SrScO(BO3) (space group Pnma), (110) surface, from the bulk band edges by ML-DFT (r2SCAN) => IP 5.47 eV
CoTaO4 (space group C2/m), (001) surface, from the bulk band edges by ML-r2SCAN+U => IP 7.10 eV
Cs2RbLaF6 (space group P2_1/c), (001) face, from the bulk band edges by ML-DFT (r2SCAN) => IP 6.74 eV
NiGaF5 (space group R32), (0001) face, from the bulk band edges by ML-r2SCAN+U => IP 10.14 eV
CdSc2O4 (space group Fd-3m), (311) face, from the bulk band edges by ML-hybrid DFT (HSE06) => IP 6.28 eV
Cu2BeO3 (space group C2/c), (10-1) surface, from the bulk band edges by ML-DFT (r2SCAN) => IP 5.49 eV
ordered Ga0.5Al0.5Te0.5Se0.5 (space group P6_3mc), (10-12) face, from the bulk band edges by ML-r2SCAN+rVV10 => IP 5.14 eV
Cs2WS4 (space group Pnma), (100) face, from the bulk band edges by ML-hybrid DFT (HSE06) => IP 5.66 eV
CaZn2Cl6 (space group P-31m), (0001) face, from the bulk band edges by ML-hybrid DFT (HSE06) => IP 8.97 eV
Sr2Li3TaH14C18N12 (space group P1), (101) face, from the bulk band edges by ML-DFT (r2SCAN) => IP 5.38 eV
Na2MnSiO4 (space group P-3m1), (02-21) face, from the bulk band edges by ML-r2SCAN+U => IP 3.43 eV
Sc2S3 (space group C2/c), (11-1) face, from the bulk band edges by ML-hybrid DFT (HSE06) => IP 6.36 eV